Approximate values from a learned model (not simulated directly).

At the ML-r²SCAN+rVV10 with HSE06 band edges level, Ca on Na's site in Na2LiUSe4 [Fmmm] (in the growth that favours it most) (remark: further charges may be stable) shows a formation energy with Fermi level in mid gap of -0.19 eV.
According to ML-DFT-HSE06, Cr on Be's site in BeCN2 [I-4m2] (remark: further charges may be stable) has a transition level above valence band (0/-1) of 3.68 eV.
At the ML-DFT-HSE06 level, amorphous Ge13Si7Sb8S56C16 (remark: a learned potential made the glass) shows an estimated gap without tail states of 2.87 eV.
At the ML-r²SCAN+rVV10 level, Ca4SnTe5 [I4] shows a mean electron effective mass of 0.33 m_e.
According to ML-DFT-r2SCAN, a (1-10)-oriented surface of Cr2GeO5 [P-1] has an ionization energy of 5.67 eV.
According to ML-r²SCAN+rVV10, Ba2SnTe2O2 [P2_1/m] (remark: without LO-TO splitting) has a highest zone-center phonon frequency of 542 cm-1.
At the ML-DFT-r2SCAN level, the (11-20) surface of Zr3WOs5 [R-3] shows a work function of 3.96 eV.
At the ML-r²SCAN+rVV10 with HSE06 band edges level, R-3c LaAlO3(10-14) on P4/nmm LaCuOS(102) shows a valence offset (film less substrate) of -2.66 eV.
According to ML-r²SCAN+rVV10 with HSE06 band edges, P31c Si3N4(10-10) on I-4 Cu2ZnSnS4(001) has a valence offset (film less substrate) of -1.30 eV.
At the ML-DFT-r2SCAN level, a (101)-oriented surface of Sr2YFeSnO3 [P4/nmm] shows a work function of 2.68 eV.
At the ML model of the study of a defect (r²SCAN+rVV10, against HSE06's band edges) level, Te-site F in MgCdTe2 [I-42d] (remark: further charges may be stable) shows a defect's formation energy in mid-gap, under the growth that favours it of 1.81 eV.
At the ML-r²SCAN+U level, Mg2FeCu4Rh15O32 [P4] (remark: without LO-TO splitting) shows a highest zone-center phonon frequency of 671 cm-1.
According to ML-HSE06 + SOC, the junction between Ga0.0625In0.9375As and Al0.5625Ga0.4375As0.4375Sb0.5625, coherently strained to (001)-oriented GaSb (remark: this method failed a lab check) has a hole barrier from the first layer into the second of -0.22 eV.
At the ML-DFT-r2SCAN level, Ce3Si2Ni6S4 [P-31m] shows an estimated band gap of 0.00 eV.
At the ML-DFT-r2SCAN level, Cs3YAs2 [P-3m1] shows an estimated band gap of 0.90 eV.
According to ML-r²SCAN with HSE06's shift, amorphous Ga61Al17Ba13Y9 oxide (remark: a learned potential made the glass; this method failed a lab check) has an estimated Tauc gap of 4.05 eV.
At the ML-r²SCAN+rVV10 level, Fm-3m CaF2(110) on Pm-3m BaSnO3(110), fit 4 (remark: this method failed a lab check) shows a work of separation of 1.07 J/m².
At the ML-r²SCAN+U level, ReSi5W3O21 [Pbcn] shows a hole mass of 7.4 m_e.
According to ML-DFT-r2SCAN, amorphous yttrium silicon magnesium oxide (Y0.55Si0.35Mg0.1O1.625) (remark: a learned potential made the glass) has a formation energy of -3.43 eV/atom.
According to ML-DFT-HSE06, Sr-site Li in Sr6CaPo(BO3)6 [R-3] (remark: further charges may be stable) has a transition level above valence band (0/-1) of 0.82 eV.
At the ML-DFT-r2SCAN level, Dy10Te7Se7 [Pmmm] (remark: 4f levels left out) shows an estimated band gap of 0.00 eV.
At the ML-r²SCAN+rVV10 level, the (11-1) surface of K12Ti11WS30 [P1] shows an ionization energy of 4.30 eV.
According to ML-DFT-r2SCAN, Li3SbS3 [R-3] has an electronic permittivity of 5.78.
According to ML-DFT-r2SCAN, a neutral Se vacancy in BaSr4Si2Se4 [P21/m] (Se-rich) has a formation energy of 4.80 eV.
At the ML-r²SCAN+rVV10 level, a dilute Sc solute in Sb [R-3m] shows a heat of solution from its element of -0.68 eV.
At the ML-r²SCAN+rVV10 level, hexagonal AgCoO2(0001)/hexagonal C(0001) (remark: this method failed a lab check) shows a work of separation of 0.83 J/m².
At the ML-DFT-r2SCAN level, YLuAl2O6 [Pmc2_1] shows an electronic permittivity by r2SCAN of 3.84.
According to ML-DD-RSH-CAM with spin-orbit coupling, Gd2Al4Mo2C3O19 [P-3] has an estimated band gap of 4.60 eV.
At the ML-r²SCAN+rVV10 level, VSi2(0001) covered by Mo(110) (remark: this method failed a lab check) shows a work of separation of 4.93 J/m².
According to ML-r²SCAN+rVV10 with HSE06 band edges, orthorhombic MoO3(100) covered by orthorhombic Pd7Se4(010) (remark: this method failed a lab check) has an electron barrier of 0.27 eV.
According to ML-DFT-r2SCAN, amorphous Bi66Nb26B8 oxynitride with 32% N (remark: a learned potential made the glass) has a static dielectric constant of 29.3.
According to ML-DFT-HSE06, Ba-site Tm in Ba2OTe [P4/nmm] (remark: further charges may be stable; 4f levels left out) has a transition level above valence band (+1/0) of 2.63 eV.